At the ML-r2SCAN meta-GGA level, AuNNb2Ti (P4/mmm) shows a resistivity × MFP, worst axis of 23.5 ×10⁻¹⁶ Ω m².
According to ML-r2SCAN+rVV10, CaLa2TiP4 (P2/m) has a resistivity × MFP, worst axis of 106 ×10⁻¹⁶ Ω m².